Estimated by a model fitted to DFT

Formula  Symmetry  System  Functional  Result
monoclinic HfO2  P21/c  Ti on Hf's site next to interstitial Cu  ML-predicted HSE06  binding energy for (Ti_Hf-Cu_i)[+1] formed from Ti_Hf[0] + Cu_i[+1] (positive if bound) 0.41 eV
GaN  -  Zr_Ga-C_Ga associate  ML-predicted HSE06  binding energy for (C_Ga-Zr_Ga)[0] formed from C_Ga[+1] + Zr_Ga[+1] + 2 e⁻ (positive if bound) 0.79 eV